Properties predicted by machine learning for materials that may not exist (not simulated directly)

Calculations on SrMo3Si2 (C2/m) with ML-r2SCAN meta-GGA yield a minimum unscreened plasma frequency of 1.59 eV.
Calculations on Fe<sub>13</sub>Ni<sub>9</sub>Si<sub>6</sub>Sn<sub>6</sub> (R-3m, No. 166) with ML-r2SCAN meta-GGA yield a minimum unscreened plasma frequency of 2.24 eV.
With ML-r2SCAN meta-GGA, we obtain for AuCuHf<sub>4</sub> (P4/mmm, No. 123) a minimum unscreened plasma frequency of 2.56 eV.
With ML-r2SCAN meta-GGA, we obtain for Ca<sub>3</sub>F<sub>4</sub>Sb<sub>4</sub> (Immm, No. 71) a minimum unscreened plasma frequency of 0.38 eV.
With ML-r2SCAN+U, we obtain for Mn<sub>2</sub>O<sub>5</sub>P (I4<sub>1</sub>/amd, No. 141) a minimum unscreened plasma frequency of 0.45 eV.
With ML-r2SCAN meta-GGA, we obtain for Ir<sub>5</sub>RhSc<sub>6</sub> (Cmmm, No. 65) a minimum unscreened plasma frequency of 3.31 eV.
With ML-r2SCAN meta-GGA, we obtain for VTa6Al2 (Amm2) a minimum unscreened plasma frequency of 2.25 eV.
With ML-r2SCAN meta-GGA, we obtain for AlGeMgNi (R3m, No. 160) a minimum unscreened plasma frequency of 4.64 eV.
Calculations on LaZn<sub>4</sub> (I4/mmm, No. 139) with ML-r2SCAN meta-GGA yield a minimum unscreened plasma frequency of 4.73 eV.
With ML-r2SCAN meta-GGA, we obtain for B<sub>16</sub>Ni<sub>5</sub> (Pmma, No. 51) a minimum unscreened plasma frequency of 2.06 eV.
Calculations on Ru2Ni3V4 (Fmmm) with ML-r2SCAN meta-GGA yield a minimum unscreened plasma frequency of 2.54 eV.
Calculations on BNi<sub>4</sub>Tm (P6/mmm, No. 191) with ML-r2SCAN meta-GGA yield a minimum unscreened plasma frequency of 2.86 eV.
Calculations on CaLaPtSi<sub>3</sub> (Fmmm, No. 69) with ML-r2SCAN meta-GGA yield a minimum unscreened plasma frequency of 1.63 eV.
With ML-r2SCAN meta-GGA, we obtain for AcIr<sub>4</sub>LaSi<sub>4</sub> (Immm, No. 71) a minimum unscreened plasma frequency of 2.65 eV.
Calculations on Fe3PdAl4 (Pmmm) with ML-r2SCAN meta-GGA yield a minimum unscreened plasma frequency of 2.16 eV.
With ML-r2SCAN+rVV10, we obtain for Pd<sub>4</sub>Ra<sub>2</sub>SrV<sub>3</sub> (P-4m2, No. 115) a minimum unscreened plasma frequency of 1.23 eV.
With ML-r2SCAN meta-GGA, we obtain for Ba<sub>4</sub>Bi<sub>9</sub>Ir<sub>3</sub>NbTa<sub>2</sub> (P2/m, No. 10) a minimum unscreened plasma frequency of 0.89 eV.
Calculations on BaFeSe<sub>3</sub>Zr (P4/mmm, No. 123) with ML-r2SCAN+rVV10 yield a minimum unscreened plasma frequency of 0.50 eV.
With ML-r2SCAN+rVV10, we obtain for Ni3InSe8 (C2/m) a minimum unscreened plasma frequency of 2.11 eV.
With ML-r2SCAN meta-GGA, we obtain for YCuSiNi (P4/nmm) a minimum unscreened plasma frequency of 3.76 eV.
With ML-r2SCAN meta-GGA, we obtain for Ba4CdFeMo2Pt6O17 (P-6m2) a minimum unscreened plasma frequency of 0.18 eV.
With ML-r2SCAN meta-GGA, we obtain for Ba<sub>2</sub>Cu<sub>4</sub>PdScSi<sub>3</sub> (P-1, No. 2) a minimum unscreened plasma frequency of 1.93 eV.
With ML-r2SCAN+rVV10, we obtain for GaS<sub>8</sub>V<sub>4</sub> (R-3m, No. 166) a minimum unscreened plasma frequency of 0.58 eV.
With ML-r2SCAN meta-GGA, we obtain for AuPt<sub>2</sub>Y<sub>2</sub> (P4/mbm, No. 127) a minimum unscreened plasma frequency of 4.10 eV.
Calculations on GaSi<sub>2</sub>V (P-1, No. 2) with ML-r2SCAN meta-GGA yield a minimum unscreened plasma frequency of 2.09 eV.
With ML-r2SCAN meta-GGA, we obtain for Co<sub>7</sub>Cu<sub>3</sub> (C2/m, No. 12) a minimum unscreened plasma frequency of 6.33 eV.
With ML-r2SCAN meta-GGA, we obtain for Ti2Co2NiGa (P-6m2) a minimum unscreened plasma frequency of 1.99 eV.
With ML-r2SCAN meta-GGA, we obtain for CoGa<sub>3</sub>Nb<sub>6</sub> (Amm2, No. 38) a minimum unscreened plasma frequency of 1.78 eV.
With ML-r2SCAN meta-GGA, we obtain for CuF<sub>6</sub>NaPd (I4mm, No. 107) a minimum unscreened plasma frequency of 0.66 eV.
With ML-r2SCAN meta-GGA, we obtain for Ba2PtGa7 (P-4m2) a minimum unscreened plasma frequency of 2.95 eV.
With ML-r2SCAN meta-GGA, we obtain for Ti3Ta2Mo (P-1) a minimum unscreened plasma frequency of 2.91 eV.
With ML-r2SCAN meta-GGA, we obtain for CeCuGe2 (Cmcm) a minimum unscreened plasma frequency of 1.94 eV.